Estimates from a network trained on simulations for possibly hypothetical materials:

ML-HSE06 gives Sr9Sc4Ag3P18Pt3O2 [R3m] a predicted band gap of 0.0 eV.
ML-HSE06 gives Cs2AuZrF6 [No. 139] a predicted band gap of 1.7 eV.
ML-HSE06+D3 predicts that ordered Be2Zn0.5Cd0.5Se3 [No. 8] has a predicted band gap of 3.4 eV.
ML-HSE06 predicts that Cr2MoAu8 [No. 12] has a predicted band gap of 0.0 eV.
ML-HSE06 predicts that LaGa3(BO3)4 [No. 155] has a predicted band gap of 6.7 eV.
ML-DD-RSH-CAM with spin-orbit coupling gives Ca8In4GaB3N8O4 [No. 2] a predicted band gap of 1.7 eV.
ML-HSE06 predicts that B3AsPN [No. 9] has a predicted band gap of 1.8 eV.
ML-GW (G0W0 from r²SCAN) predicts that Li4Cd3Si3Ag2Se12 [Pmn21] has a predicted band gap of 3.0 eV.
ML-HSE06 predicts that Cu2WCrS8 [No. 12] has a predicted band gap of 0.0 eV.
ML-HSE06 gives Co9RhO20 [No. 2] a predicted band gap of 1.6 eV.
ML-HSE06 predicts that KMgMnF6 [Cccm] has a predicted band gap of 3.8 eV.
ML-HSE06 predicts that Ga6Sb4Te3 [No. 44] has a predicted band gap of 0.8 eV.